Approximate values from a learned model for possibly hypothetical materials (not calculations)

When the Cu3NbS4 (100)/SrSnO3 (101) interface, lattice match 2 is calculated with ML-r2SCAN+rVV10 (remark: this method failed a lab check), the work of separation (WoS) is 1.12 J/m^2.